La–Hf–O–N glass (26.2 at.% La, 14.7 at.% Hf, 39.6 at.% O and 19.5 at.% N) by ML-r2SCAN+rVV10 (remark: a learned potential made the glass) => formation energy per atom -2.99 eV per atom
SrThO3 (Pnma) by ML-r2SCAN+U => formation energy per atom -3.71 eV per atom
Sr4Nb3SeBr21F6 (P21/m) by ML-r2SCAN0 (remark: without LO-TO splitting) => highest-frequency Γ mode without LO–TO splitting 561 cm⁻¹
C10H9N3OS (P-1) by ML-r2SCAN+rVV10 => estimated E_gap 2.68 eV
TlCrP2S7 (C2), (001) surface by ML-r2SCAN => VBM depth below vacuum 5.80 eV
CsF₂ (#139) by ML-r2SCAN => hole mass 8.3 m_e
BiMgLa₂As (#36) by ML-r2SCAN+rVV10 (remark: without LO-TO splitting) => highest-frequency Γ mode without LO–TO splitting 240 cm⁻¹
Zr₁₀BeO₁₅ (#64) by ML-HSE06 => estimated E_gap 0.73 eV
Au₃Ti₄LaC₆ (#10) by ML-r2SCAN => free-carrier plasma frequency 3.35 eV
K2RbCo18Sn18 (P6/mmm), neutral K vacancy, K-rich by ML-r2SCAN => defect formation enthalpy ΔHf 0.82 eV
YRh4Al8 (I4/mmm) by ML-r2SCAN => free-carrier plasma frequency 4.13 eV
cubic ScPt(111)/monoclinic Pb₂O₃(100) contact by ML-r2SCAN+rVV10 with HSE06 band edges (remark: this method failed a lab check) => n-type Schottky barrier 0.29 eV
TiMgLa₂O₆ (#12), point defect V_{O} by ML-HSE06 (remark: further charges may be stable) => donor level (+/0) above Ev 4.03 eV
amorphous Al70Hf24B6 oxynitride with 91% N by ML-r2SCAN with HSE06's shift (remark: a learned potential made the glass; this method failed a lab check) => estimated Tauc band gap 3.56 eV
clinopyroxene CoSrGe₂O₆ by ML-HSE06 => estimated E_gap 3.50 eV
Ga₂MnI₂Br₆ (#12) by ML-r2SCAN+U+rVV10 => conduction-band effective mass 0.56 m_e
ZrSr₆O₈ (#225), point defect N_{O} by ML-r2SCAN with HSE06 band edges (remark: further charges may be stable) => acceptor level (0/−) above Ev 2.46 eV
C₁₁H₁₄V₄O₅ (#2) by ML-r2SCAN+rVV10 => conduction-band effective mass 19.0 m_e
AuNbB (#63), (010) face by an ML model of the study of adsorption in HSE06 (starting from r2SCAN's structures) => HSE06 adsorption energy of OH 0.80 eV
amorphous La82Ni18 oxynitride with 67% N by ML-r2SCAN+rVV10 (remark: a learned potential made the glass) => formation energy per atom -1.97 eV per atom
CoScSi (#129) by ML-r2SCAN => estimated E_gap 0.00 eV
Au₃Cu₃Fe₁₅Zn₁₈Ca₇ (#71) by ML-r2SCAN => estimated E_gap 0.00 eV
Ga7Ag2 (I4/mmm), (001) surface by ML-r2SCAN => H₂O adsorption energy (r2SCAN) -0.18 eV
cubic AlAs(100)/BeSnSb₂(100) [I4̄2d] by ML-r2SCAN+rVV10 (remark: this method failed a lab check) => interfacial work of separation 1.48 J m⁻²
GaAs/In₀.₁₂₅Ga₀.₈₇₅As₀.₂₅P₀.₇₅ on AlAs(001) by ML-HSE06 with spin–orbit coupling (remark: this method failed a lab check) => VBM of the first layer relative to the second layer 0.23 eV
CaBiSr (Pbcm), neutral Sr vacancy, Sr-rich by ML-r2SCAN+rVV10 => defect formation enthalpy ΔHf 1.25 eV
Ta₉Ir₅O₃₀ (#5), point defect V_{O} by ML-DD-RSH-CAM (remark: further charges may be stable) => donor level (+/0) above Ev 1.43 eV
non-crystalline ZrNiTiW (atomic ratio Zr:Ni:Ti:W = 77:12:8:3) by ML-r2SCAN (remark: a learned potential made the glass) => formation energy per atom 0.02 eV per atom
tetragonal Ba₃In₂O₆(001) on a hexagonal GaN(0001)B substrate, fit 4 by ML-r2SCAN+rVV10 with HSE06 band edges => VBM of the film relative to the substrate -0.66 eV
AlGe₂Si₄As (#160), temperature: 300 by ML-r2SCAN => directionally averaged lattice thermal conductivity κl at room temperature for a monoisotopic composition (Peierls–Boltzmann equation, r2SCAN) 65 W/m-K
PdSb deposited on InAlAs₂(001) by ML-r2SCAN => specific interfacial energy 0.73 J m⁻²
SrH₂P₄O₁₂ (#182) by ML-r2SCAN (remark: without LO-TO splitting) => highest-frequency Γ mode without LO–TO splitting 2694 cm⁻¹